Compound	Symmetry	System	Method	Remark	Result
(NH₄)₄P₄S₈·2H₂O	Pbam, #55	-	ML-r²SCAN+rVV10	-	hole effective mass m_p* 3.0 m0
Sn	Fd-3m	dilute Nb solute	ML-r²SCAN	-	ΔH_sol (elemental solute reference) 2.8 eV
W₇MoSe₁₆	P6̄m2, #187	niobium atom occupying a tungsten lattice site (Nb(W))	ML-r²SCAN+rVV10 with HSE06 band edges	further charges may be stable	transition level ε(0/-1) measured from the VBM 0.1 eV
(Bi₂O₃)₀.₅₁(Ta₂O₅)₀.₄₉ glass	-	-	ML-r²SCAN with HSE06's shift	a learned potential made the glass; this method failed a lab check	estimated Tauc gap energy E_T 4.0 eV
Hf₁₅GaB₃N₁₄	P3̄m1, #164	-	ML-r²SCAN	-	estimated bandgap 0.0 eV
LuCo₄B	P6/mmm, #191	B_Co–Co_B double antisite, charge: 0	ML-r²SCAN	-	swap energy ΔE_swap for two nearby atoms 1.7 eV
Ca2Zr5B8Ir15Au7	P-3m1	-	ML-r²SCAN, quasi-harmonic to first order	-	mean linear thermal expansion coefficient at 300 K from r2SCAN 8 ppm/K
CaBaO2	Cmcm	-	ML-r²SCAN+U	-	shear modulus G 38 GPa
Ti₂AlN/ZnO(101̄0) interface	-	-	ML-r²SCAN	-	interface energy -3.6 J/m^2
Ti₄Cd₃	I4/mmm, #139	-	ML-r²SCAN	-	E_form -0.1 eV per atom
CaCo₁₃BPt₅Au	R3m, #160	-	ML-r²SCAN	-	shear modulus G 65 GPa
Au₂HfTaOs₄	R3̄m, #166	(0001) facet	ML-r²SCAN	-	surface formation energy 1.4 J/m^2
FeC₅₃	F4̄3m, #216	(110) facet	ML-r²SCAN	-	surface formation energy 3.6 J/m^2
Rb₂MoF₇	Pmn2₁, #31	-	ML-r²SCAN+U	-	E_form -2.9 eV per atom
MgHg₄S₅	I4̄m2, #119	zinc interstitial (Znᵢ)	an ML model of the study of a defect (r²SCAN+rVV10, against HSE06's band edges)	further charges may be stable	E_form (mid-gap Fermi level, growth conditions favoring the defect) 0.3 eV
single-layer BiOBr/IrTe₂ interface	-	-	ML-r²SCAN+rVV10	-	unrelaxed separation energy per unit area 0.2 J/m^2
NiScSi	Aea2	-	ML-r²SCAN, quasi-harmonic to first order	-	mean linear thermal expansion coefficient at 300 K from r2SCAN 11 ppm/K
LiAcOTe	P4/nmm, #129	-	ML-DD-RSH-CAM with spin-orbit coupling	-	estimated bandgap 3.4 eV
K(110)/Sc₂Si₂O₇(111) (thortveitite structure)	-	-	ML-r²SCAN+rVV10	this method failed a lab check	interfacial cleavage energy 0.5 J/m^2
NaRhP₂O₇	P2₁/c, #14	-	ML-r²SCAN	-	high-frequency dielectric constant ε_∞ (r2SCAN) 3.5
BaPtSb	F4̄3m, #216	-	ML-QSGW	-	estimated bandgap 0.4 eV
Th2Sn9PdO24	Pm	-	ML-TASK	-	estimated bandgap 2.1 eV
NaCl-type GdN	-	-	ML-r²SCAN	-	effective mass of electrons 0.20 m0
Ag2SnGeS4	Pmn21	In on Sn's site	ML-r²SCAN with HSE06 band edges	further charges may be stable	transition level ε(0/-1) measured from the VBM 0.9 eV